ML-r²SCAN predicts that MgZnBiSbPd8 (Cmmm) has a Young's modulus of 109 GPa.